Surrogate-model predictions

Calculations on Hf incorporated on the Ga sublattice neighboring I incorporated on the N sublattice in wurtzite GaN (P63mc) with ML-estimated DFT-HSE06 (remark: shallow levels aren't counted) yield a trap level E_t − E_v (+3/+1) of 2.33 eV. With estimated DFT-HSE06, we obtain for vanadium interstitial migration in zincblende GaSb (F-43m) (charge state +3) a migration barrier of 1.23 eV. With ML-estimated DFT-HSE06, we obtain for C on Ca's site next to N on F's site in CaF2 (Fm-3m) an E_b for C_Ca′′ + N_F′′ → (C_Ca-N_F)′′′′ (positive if bound) of 0.73 eV. With ML-predicted DFT-HSE06, we obtain for Hf on Zn's site next to Na on Zn's site in zinc-blende ZnS (F-43m) an E_b for Hf_Zn× + Na_Zn′ → (Hf_Zn-Na_Zn)′ (positive if bound) of 0.14 eV. Calculations on an interstitial Cu atom neighboring an interstitial H atom in rutile GeO2 with ML-estimated DFT-HSE06 yield an E_b for neutral pair from neutral constituents (positive if bound) of 0.74 eV. With ML-DFT-HSE06, we obtain for C incorporated on the O sublattice neighboring In incorporated on the Zn sublattice in zincite (ZnO) an E_b for C_O′ + In_Zn• → (C_O-In_Zn)× (positive if bound) of 0.97 eV. With ML-estimated DFT-HSE06, we obtain for Zn incorporated on the Ga sublattice neighboring an interstitial Cl atom in β-Ga2O3 an E_b for Zn_Ga′ + Cl_i′ → (Zn_Ga-Cl_i)′′ (positive if bound) of 0.06 eV. Calculations on In incorporated on the Ga sublattice neighboring P incorporated on the Ga sublattice in cubic GaAs with surrogate DFT-HSE06 (remark: shallow levels aren't counted) yield a trap level E_t − E_v (+1/0) of 0.83 eV. With surrogate DFT-HSE06, we obtain for Fe on Ti's site next to interstitial O in rutile TiO2 (P42/mnm) an E_b for Fe_Ti• + O_i• → (Fe_Ti-O_i)•• (positive if bound) of 0.22 eV. With estimated DFT-HSE06, we obtain for Fe migration by the interstitial mechanism in C (Fd-3m) (diamond-cubic, charge +3) a migration barrier of 2.04 eV. Calculations on Fe incorporated on the Mo sublattice neighboring N incorporated on the S sublattice in 2H-MoS2 with ML-DFT-HSE06 (remark: shallow levels aren't counted) yield a trap depth E_c − E_t (0/-1) of 1.1 eV. With surrogate DFT-HSE06, we obtain for B on Si's site next to interstitial Li in 4H-SiC (P63mc) an E_b for E_F at midgap (positive if bound) of 1.28 eV. With estimated DFT-HSE06, we obtain for Ag on La's site next to interstitial Ni in hexagonal La2O3 (P-3m1) an E_b for Ag_La′ + Ni_i•• → (Ag_La-Ni_i)• (positive if bound) of 1.45 eV. With surrogate DFT-HSE06, we obtain for Be on Hf's site next to interstitial O in monoclinic HfO2 (P21/c) an E_b for Be_Hf′′ + O_i′′ → (Be_Hf-O_i)′′′′ (positive if bound) of -0.3 eV. Calculations on Be incorporated on the Ge sublattice neighboring Ga incorporated on the Ge sublattice in zincblende SiGe (F-43m) (ordered arrangement of the alloy atoms) with ML-estimated DFT-HSE06 yield an E_b for Be_Ge′′ + Ga_Ge′ + 2 h⁺ → (Be_Ge-Ga_Ge)′ (positive if bound) of -0.03 eV. With surrogate DFT-HSE06, we obtain for W incorporated on the Zr sublattice neighboring an interstitial Fe atom in m-ZrO2 (remark: shallow levels aren't counted) a trap level E_t − E_v (+1/0) of 3.72 eV. With surrogate DFT-HSE06, we obtain for Al incorporated on the Zr sublattice neighboring W incorporated on the Hf sublattice in HfZrO4 (Pc) (ordered arrangement of the alloy atoms) (remark: shallow levels aren't counted) a trap level E_t − E_v (+1/0) of 3.35 eV. With ML-estimated DFT-HSE06, we obtain for O on N's site next to interstitial Fe in wurtzite AlN (P63mc) an E_b for O_N• + Fe_i• → (O_N-Fe_i)•• (positive if bound) of -0.69 eV. With surrogate DFT-r2SCAN, we obtain for diffusion of the W_Be-v_Be complex in wurtzite BeO (P63mc) (charge state -2) a migration barrier of 2.51 eV. With ML-estimated DFT-HSE06, we obtain for P incorporated on the Si sublattice neighboring an interstitial Na atom in alpha-quartz SiO2 (remark: shallow levels aren't counted) a trap level E_t − E_v (0/-2) of 7.5 eV. Calculations on Si incorporated on the In sublattice neighboring an interstitial C atom in zincblende InP (F-43m) with surrogate DFT-HSE06 (remark: shallow levels aren't counted) yield a trap level E_t − E_v (+1/0) of 0.88 eV. With ML-predicted DFT-HSE06, we obtain for a substitutional Br atom neighboring a substitutional Si atom in alpha-Ge an E_b for Br_Ge••• + Si_Ge× → (Br_Ge-Si_Ge)••• (positive if bound) of -0.06 eV. Calculations on Ga incorporated on the Zr sublattice neighboring an interstitial N atom in ZrSiO4 (I41/amd) with ML-estimated DFT-HSE06 yield an E_b for Ga_Zr′ + N_i•• → (Ga_Zr-N_i)• (positive if bound) of 2.01 eV. With ML-predicted DFT-HSE06, we obtain for Nb incorporated on the Al sublattice neighboring an interstitial Mn atom in sapphire (Al2O3) an E_b for Nb_Al′ + Mn_i× → (Nb_Al-Mn_i)′ (positive if bound) of 1.61 eV.